Estimated by a model fitted to DFT

Within estimated r²SCAN+rVV10, the hexagonal WS2(0001)/tetragonal BiOCl(001) interface is found to have a work of separation of 0.2 J/m².
Within estimated r²SCAN+rVV10, I41/amd Sn(101) on Cmcm CrB(010) is found to have a work of separation of 3.1 J/m².
Within estimated r²SCAN+rVV10, Cmcm Nb2B3(010) on P4/nmm PbClF(001) (remark: this method failed a lab check: work of separation) is found to have a work of separation of 1.2 J/m².
F-43m ScNiBi(110) on Pnma GeSe(100) was studied in estimated r²SCAN+rVV10, where its work of separation equals 1 J/m².
P4/mmm MnIr(112) on Fm-3m Ir(110) was studied in estimated r²SCAN+rVV10, where its work of separation equals 6.1 J/m².
Within estimated r²SCAN+rVV10, the tetragonal ZrH2(101)/tetragonal NbPd3(101) interface is found to have a work of separation of 2.7 J/m².
the orthorhombic Nb2C(100)/SnSe(010) (Cmcm) interface was studied in estimated r²SCAN+rVV10 (remark: this method failed a lab check: work of separation), where its work of separation equals 2.2 J/m².
Within estimated r²SCAN+rVV10, I-42m V3S(110) on R-3m NaRhO2(10-14) (remark: this method failed a lab check: work of separation) is found to have a work of separation of 3.1 J/m².
Within estimated r²SCAN+rVV10, the cubic AuZn(100)/tetragonal PrOBr(001) interface (remark: this method failed a lab check: work of separation) is found to have a work of separation of 0.3 J/m².
the monoclinic CoGe(100)/tetragonal CoPt(001) interface was studied in estimated r²SCAN+rVV10, where its work of separation equals 3.5 J/m².
the tetragonal ZnGeP2(100)/monoclinic HfSe3(001) interface was studied in estimated r²SCAN+rVV10, where its work of separation equals 0.2 J/m².
P4mm BaTiO3(110) on Fm-3m BaO(100) was studied in estimated r²SCAN+rVV10, where its work of separation equals 0.5 J/m².
Within estimated r²SCAN+rVV10, the cubic SrTl(100)/orthorhombic BaPd(010) interface is found to have a work of separation of 1.2 J/m².
the hexagonal LaGa2(0001)/tetragonal AgGaTe2(101) interface was studied in estimated r²SCAN+rVV10 (remark: this method failed a lab check: work of separation), where its work of separation equals 2 J/m².
Within estimated r²SCAN+rVV10, the cubic ThRh3(100)/InSe(0001) (P63/mmc) interface (remark: this method failed a lab check: work of separation) is found to have a work of separation of 2 J/m².
AgMg(110) on TaN(10−11) (ε-TaN structure) was studied in estimated r²SCAN+rVV10 (remark: this method has passed no lab check, and failed one on pairs that react), where its work of separation equals 2.2 J/m².
the tetragonal ZrH2(101)/hexagonal Ti(10-10) interface was studied in estimated r²SCAN+rVV10, where its work of separation equals 3.2 J/m².
Within estimated r²SCAN+rVV10, Al(001) on top of CrB-type VB(101) (remark: this method has passed no lab check, and failed one on pairs that react) is found to have a work of separation of 3.4 J/m².
Within estimated r²SCAN+rVV10, the tetragonal TiAl(001)/monoclinic TiO(201) interface is found to have a work of separation of 3.2 J/m².
P-6m2 MoC(10-10) on F-43m ZnSe(110) was studied in estimated r²SCAN+rVV10 (remark: this method failed a lab check: work of separation), where its work of separation equals 1 J/m².
the monoclinic NbSb2(20-1)/trigonal CaMg2As2(0001) interface was studied in estimated r²SCAN+rVV10 (remark: this method failed a lab check: work of separation), where its work of separation equals 0.8 J/m².
the orthorhombic BaPdS2(110)/hexagonal MoSe2(0001) interface was studied in estimated r²SCAN+rVV10, where its work of separation equals 0.4 J/m².
Within estimated r²SCAN+rVV10, the orthorhombic MoP2(111)/orthorhombic Ga(100) interface is found to have a work of separation of 1.7 J/m².
Within estimated r²SCAN+rVV10, Al3Sc(111) on top of rhombohedral trifluoride-type AlF3(10−10) (remark: this method failed a lab check: a work of adhesion's change between two substrates) is found to have a work of separation of 0.8 J/m².
Within estimated r²SCAN+rVV10, the trigonal SrZn2P2(0001)/cubic BeTe(111)A interface is found to have a work of separation of 1 J/m².
Immm V3B4(110) on P4/mcc NbTe4(100) was studied in estimated r²SCAN+rVV10, where its work of separation equals 1.3 J/m².
Within estimated r²SCAN+rVV10, the cubic Nb(100)/cubic TmIn3(100) interface is found to have a work of separation of 3.4 J/m².
Within estimated r²SCAN+rVV10, I4/mmm Pa(110) on P4/nmm InBi(102) is found to have a work of separation of 1.8 J/m².
the tetragonal Ba2Nb5O9(001)/tetragonal Pt2Si(100) interface was studied in estimated r²SCAN+rVV10, where its work of separation equals 1.6 J/m².
Within estimated r²SCAN+rVV10, the cubic Nb(110)/cubic AlP(110) interface (remark: this method failed a lab check: work of separation) is found to have a work of separation of 2.7 J/m².
Within estimated r²SCAN+rVV10, the tetragonal NbAs(101)/cubic Pt(100) interface is found to have a work of separation of 4.3 J/m².
Within estimated r²SCAN+rVV10, the tetragonal LaCuOS(001)/cubic TlBr(100) interface is found to have a work of separation of 0.7 J/m².